C on As's site in Sr4As2O (I4/mmm) was studied in ML-DFT-HSE06 (remark: further charges may be stable), where its ε(+/0) − E_v equals 0.52 eV. Ge on N's site in Ca4GeN4 (P21/c) was studied in ML-DFT-HSE06 (remark: further charges may be stable), where its ε(+/0) − E_v equals 1.21 eV.